A fitted model's guesses for known or invented materials (not first-principles results):

| Compound | Space group | Case | Functional | Remark | Result |
|---|---|---|---|---|---|
| La3PdNb3Si2 | P-62m | - | ML-DFT-r2SCAN | - | bulk modulus 91 GPa |
| crystalline HfBi/a-ZrO2 stack | - | - | ML-DFT-r2SCAN | a learned potential made the glass; this method failed a lab check | effective work function 3.58 eV |
| (011) MgSrCuSi surface | Pmmn, No. 59 | - | ML-DFT-r2SCAN | - | work function 2.72 eV |
| Mn2GaB2 | Cmmm, No. 65 | boron diffusion via vacancies, path: the easiest | ML-r²SCAN on a learned potential's paths | - | migration barrier 0.72 eV |
| Zn2InMoO5 | R3m | - | ML-DFT-HSE06 | - | electronic permittivity 4.41 |
| Ba3ZrO5 | C2/m | - | ML-DFT-r2SCAN | without LO-TO splitting | top optical phonon 670 cm-1 |
| Co12Ag2As3Ir15Pd2 | R-3m | - | ML-DFT-r2SCAN | - | estimated band gap 0.00 eV |
| AlP | F-43m | Ge on Al's site | ML-DFT-HSE06 | further charges may be stable | transition level above valence band (+1/0) 2.22 eV |
| Ag2CdSiSe3S | Cm, No. 8 | thallium substituting for silicon | an ML model of the study of a defect (r²SCAN+rVV10, against HSE06's band edges) | further charges may be stable | defect's formation energy in mid-gap, under the growth that favours it 0.64 eV |
| Sc3Ru2Ni4 | P-4m2 | - | ML-DFT-r2SCAN | - | plasma frequency 2.91 eV |
| CsK3Ag2As2 | Pm | - | ML-r²SCAN+rVV10 | - | energy of formation -0.48 eV/atom |
| LiTa3O8 | R-3m | (0001) surface | ML-r²SCAN+rVV10 | - | ionization energy 8.05 eV |
| LaScxIn1−xO3 (x = 0.5)/BaxPb1−xZrO3 (x = 0.5) heterojunction on a (001) PrScO3 substrate | - | - | an ML model of a dielectric-dependent hybrid + SOC | this method failed a lab check | electron barrier from the first layer into the second -1.84 eV |
| (10-10) AlB3O6 surface | P6_3/m, No. 176 | - | ML-DFT-r2SCAN | - | ionization energy 8.05 eV |
| Li8Si6N6Cl4O5 | Cmc2_1, No. 36 | - | ML-PBEsol+U | - | static permittivity 6.31 |
| Co2B8O15 | P-1, No. 2 | - | ML-DFT-r2SCAN | - | bulk modulus 103 GPa |